Surrogate-model predictions

## baddeleyite-type hafnium oxide, P_Hf–H_i center
ML-HSE06 results
remark: shallow levels aren't counted
transition level above valence band (-2/-4): 5.31 eV

## beta-silicon carbide, Sb_C–V_C center
ML-predicted HSE06 results
remark: shallow levels aren't counted
transition level above valence band (+1/0): 2.12 eV

## zincblende boron nitride, Mg_B–C_i center
surrogate HSE06 results
remark: shallow levels aren't counted
transition level above valence band (0/-1): 3.09 eV

## beta-silicon nitride, Ga_Si–Zr_Si center
surrogate HSE06 results
remark: shallow levels aren't counted
transition level above valence band (-1/-2): 5.05 eV

## monoclinic zirconia in #14, Se_O–Fe_i center
ML-predicted HSE06 results
remark: shallow levels aren't counted
transition level above valence band (-1/-2): 5.04 eV

## zinc-blende GaAs in F-43m, vacancy of Ga next to interstitial F
ML-HSE06 results
remark: shallow levels aren't counted
transition level above valence band (-2/-3): 1.17 eV

## HfZrO4 in Pc, Al on Hf's site next to Lu on Zr's site, an ordered alloy
ML-predicted HSE06 results
remark: shallow levels aren't counted
transition level above valence band (0/-2): 1.44 eV

## sapphire (alumina), Si_Al–Li_i center
surrogate HSE06 results
remark: shallow levels aren't counted
transition level above valence band (+2/0): 6.12 eV

## aluminum nitride, Mn_Al–Sr_Al center
ML-HSE06 results
remark: shallow levels aren't counted
transition level above valence band (-1/-2): 3.17 eV

## hexagonal lanthanum oxide in #164, Ti_La–V_O center
estimated HSE06 results
remark: shallow levels aren't counted
transition level above valence band (0/-1): 4.5 eV

## monoclinic gallium oxide, Fe_Ga–Lu_Ga center
ML-estimated HSE06 results
remark: shallow levels aren't counted
transition level above valence band (+1/0): 0.76 eV

## α-quartz silica, Ge_Si–Y_Si center
ML-HSE06 results
remark: shallow levels aren't counted
transition level above valence band (+2/+1): 0.15 eV

## zinc oxide, Re_Zn–Be_i center
estimated HSE06 results
remark: shallow levels aren't counted
transition level above valence band (+3/+2): 2.01 eV

## gallium nitride, As_Ga–Be_i center
ML-predicted HSE06 results
remark: shallow levels aren't counted
transition level above valence band (+4/+2): 1.18 eV

## C-type yttrium oxide, S_O–W_Y center
surrogate HSE06 results
remark: shallow levels aren't counted
transition level above valence band (+3/+2): 2.37 eV

## zincblende Si0.5Ge0.5, Au_Ge–Be_Si center, compositionally ordered alloy
ML-estimated HSE06 results
remark: shallow levels aren't counted
transition level above valence band (0/-1): 0.18 eV

## molybdenite (molybdenum disulfide) in #194, O_S–C_i center
estimated HSE06 results
remark: shallow levels aren't counted
transition level above valence band (+1/0): 0.89 eV

## c-indium oxide, K_i–O_i center
surrogate HSE06 results
remark: shallow levels aren't counted
transition level above valence band (+2/+1): 0.56 eV